This document contains no calculations or measurements, only machine-learned estimates of what each named method would give. Some random noise has been added.

Applied to C substituting for Ge and the Be_Ge substitutional defect on neighbouring sites in SiGe, ordered as zinc blende (the real alloy is random), ML-predicted HSE06 gives the complex binding energy (sum of the two neutral formation energies minus that of the neutral pair) as -0.18 eV.
Evaluating the dopant segregation energy (best interface site relative to the semiconductor interior, negative if the interface is preferred) for an interface between CrGe (FeSi type) and Si(111) containing S on the Si sublattice (remark: an idealized interface) with ML-predicted r2SCAN gives -2.7 eV.
We report the ML-predicted r2SCAN interfacial segregation energy for the vanadium interstitial at the interface of SiGe(001) with an overlayer of Mg (remark: an idealized interface) as -2.17 eV.
For the film-substrate work of separation (including relaxation, with the impurity remaining on the surface where it is more stable) for Ir(001) on LaAlO3(11-20) (rhombohedral perovskite structure) with 10.7 F atoms per square nanometre where the two meet (remark: this method failed a lab check: a work of adhesion's change between two substrates), the ML-predicted r2SCAN+rVV10 value is about 2.51 J/m2.
For V2B3 on Si(001) with the Ru_i defect at the interface (remark: an idealized interface), we find the ML-predicted r2SCAN best-site segregation energy (interface minus semiconductor interior) to be -2.5 eV.
In the case of the Sc(0001)/Ta-ended CuAl2-type Ta2B(001) interface after the addition of 4.5e14 Cl atoms per square centimetre (remark: this method has passed no lab check, and failed one on pairs that react), the impurity-modified work of separation from ML-predicted r2SCAN+rVV10 is 1.4 J/m².
Property: pair dissociation energy (energy needed to split the neutral pair into isolated neutral defects); system: the W adatom and substitutional Bi on the Se site side by side in monolayer WSe2; ML-predicted HSE06 value: about 0.5 eV.
The ML-predicted r2SCAN+rVV10 number for the work of separation (relaxed, with the impurity staying on whichever surface gives the lower energy) of an interface holding Cl at 0.45 monolayer coverage between Au(111) and rock salt-type TiN(110) (remark: this method has passed no lab check, and failed one on pairs that react) is 0.32 J/m2.
Entry for the HfSi2 (C49)/Ge(001) heterointerface hosting the H_i defect (remark: an idealized interface): ML-predicted r2SCAN interfacial segregation energy = -1.4 eV.
Turning to the Mg/Si(001) interface with the vanadium interstitial (remark: an idealized interface), the ML-predicted r2SCAN dopant segregation energy (best interface site relative to the semiconductor interior, negative if the interface is preferred) amounts to about -1.6 eV.
We report the ML-predicted HSE06 pair binding energy (neutral charge states, negative if unbound) for a vacancy left by a missing Ge atom paired with interstitial vanadium at nearest-neighbour distance in SiGe, ordered as zinc blende (the real alloy is random) as 2.6 eV.
ML-predicted HSE06 predicts the defect binding energy (pair and separate parts all uncharged, positive means bound) for F on the S sublattice directly beside Se on the S sublattice in bulk 2H-WS2 to be 0.2 eV.
Checked the ML-predicted HSE06 defect-pair binding energy for a single Mn interstitial with the Ta_i defect as its nearest neighbour in germanium (remark: all defects neutral) and got about 2.1 eV.
ML-predicted HSE06 predicts the pair binding strength (energy by which the neutral pair lies below its separate neutral constituents) for a complex of a single Al atom replacing Ga and the Sc_Ga substitutional defect at nearest-neighbour separation in zinc-blende GaAs to be about 0.65 eV.
[ML-predicted r2SCAN+rVV10] The relaxed film-substrate work of separation for the Ga(010)/W2C(111) (ζ-Fe2N structure) interface with a sheet density of 8.2e14 F atoms per cm² (remark: this method has passed no lab check, and failed one on pairs that react) is 1.31 J/m2.
